Estimated by a model fitted to DFT

wurtzite GaN [P63mc], Cl in place of one N atom paired with a Be interstitial by surrogate HSE06 (remark: shallow levels aren't counted) -> +4/+2 thermodynamic level below the CBM 1.18 eV
diamond (C), Hf_C-Sn_C pair by ML-estimated HSE06 (remark: shallow levels aren't counted) -> transition level above valence band (+1/0) 2.84 eV
litharge-type SnO, V_O defect and a single Ag atom replacing Sn side by side by ML-estimated HSE06 -> defect-pair binding energy for Ag_Sn(-1) + v_O(0) → Ag_Sn–v_O(-1) 0.35 eV
baddeleyite-type HfO2, nearest-neighbour configuration of substitutional Cu on the Hf site and S at a site normally held by O by ML-HSE06 -> binding energy with the Fermi level at mid-gap 1.94 eV